Estimates, from a fitted model

For each compound: ML-estimated photoemission threshold [eV]; ML-estimated highest phonon frequency ω_max [cm^-1]
O0.1Te0.9 [P3121] 5.41 306
H4COIF2 7.34 3130
Zn0.53Hg1.47N2 5.39 761
Ge0.99Si0.01Te [R3m] 4.82 154
K3Sb2Br9 [P-3m1] 6.24 215
Ge2.82C0.18N4 7.13 1194
Cd4Te3O10 6.53 707
HgBr0.99Cl0.01 [I4/mmm] 6.70 224